Estimates, from a fitted model

# ML-estimated Vickers hardness H_V [HV]
Mn$_2$In$_5$: 250
Mn0.6V2.4: 480
TiNi5: 440
Ga$_4$SnS$_4$: 260
Al25Cd21: 150
Ge$_2$Au: 430
CaCu$_3$Si$_4$O$_{12}$: 1200
LaS$_{1.8}$Te$_{1.2}$O: 240
Hf4FeC3 [P63/mmc]: 1200
CuGePSe: 500
HoB$_6$ (holmium hexaboride): 2300
TaNbNiYb: 440
Pd$_{2.8}$Au$_{0.2}$Pb: 260
ErTaSi4 [Pbam]: 900
Zn$_{0.05}$Hg$_{0.95}$CrO$_4$ [Cmcm]: 290
NdTeGe: 350
Sc$_2$AlB$_2$: 900
BaFe$_4$Sn: 400
Al$_3$O: 450
YRh$_3$Si: 637
LuFe$_{0.89}$Mn$_{0.11}$O$_3$: 1000
Al$_2$Sn$_3$: 200
HfNbYb: 210
HfAu$_2$: 230